Provenance: each value below was estimated by a machine-learned model emulating the named method, and none was calculated or measured. Some random noise has been added.

Within surrogate r²SCAN+rVV10, the separation energy per unit area (after relaxation, impurity kept on the side that minimizes the energy) for the Au(111)/AlF3(11-20) (rhombohedral trifluoride type) junction incorporating 4.3e14 atoms/cm² of H (remark: this method failed a lab check: a work of adhesion's change between two substrates) comes to 0.3 J m⁻².
With surrogate r2SCAN meta-GGA, the relaxed work of separation (impurity left on the energetically preferred surface) for Ni(001) on Pd-terminated PdCoO2(0001) (delafossite type) with 11.5 atoms of B per square nanometre between them (remark: not checked against measurements) is 4.75 J m⁻².
Surrogate r2SCAN meta-GGA | the In(101)/MgB2(10-11) (aluminium diboride type) boundary decorated with N impurities at 8.9e14 cm⁻² (remark: not checked against measurements) | relaxed adhesion energy (work per area to split the interface, minimized over which surface keeps the impurity) | about 0.10 J m⁻²
When Cr(110) on NiGe(011) (MnP type) with N at a dose of 1.1e15 cm^-2 between them (remark: not checked against measurements) is treated with surrogate r2SCAN meta-GGA, the work of separation (relaxed separated slabs minus the joined interface, per unit area, with the impurity on its preferred side) is about 1.2 J m⁻².
In the case of an interface holding Si at 5.1 atoms per nm² between Ag(001) and Ta-terminated Ta2AlC(0001) (211 MAX type) (remark: not checked against measurements), the film-substrate work of separation (including relaxation, with the impurity remaining on the surface where it is more stable) from surrogate r2SCAN meta-GGA is 2.16 J m⁻².
If surrogate r2SCAN meta-GGA is used for the Au(111)-on-SnO2(101) (rutile type) interface carrying B at a coverage of 0.87 ML (remark: not checked against measurements), the resulting film-substrate work of separation (including relaxation, with the impurity remaining on the surface where it is more stable) is 0.74 J m⁻².
When the Cu(001)/RuB2(110) (ruthenium diboride type) junction incorporating 1.3e15 atoms/cm² of N (remark: not checked against measurements) is treated with surrogate r2SCAN meta-GGA, the work of adhesion (energy per area to part the interface into relaxed surfaces, leaving the impurity where the energy is lower) is 2.0 J m⁻².
For Al3Sc(111) in contact with TiSi(001) (FeB type) across an interface containing 5.7e14 B atoms per square centimetre (remark: this method has passed no lab check, and failed one on pairs that react), the relaxed work of separation (cost per unit area of detaching the film, with the impurity on the more favourable face) expected from surrogate r²SCAN+rVV10 is 2.6 J m⁻².
Here the film-substrate work of separation (including relaxation, with the impurity remaining on the surface where it is more stable) for the TiAl(101)/Hf-terminated SrHfO3(010) (orthorhombic perovskite type) stack with H at 3/4 monolayer coverage between the layers (remark: this method failed a lab check: a work of adhesion's change between two substrates) is given by surrogate r²SCAN+rVV10 as 1.10 J m⁻².
